Approximate values from a learned model (not simulated directly):

ML-r2SCAN+rVV10 run on (001) tetragonal Ba2La8Ge2Bi3Te3As surface [I4/mmm] finished: surface energy γ = 0.4 J/m²
ML-r2SCAN+rVV10 run on (100) cubic Sc3Se4 surface [Pm-3m] finished: surface energy γ = 0.6 J/m²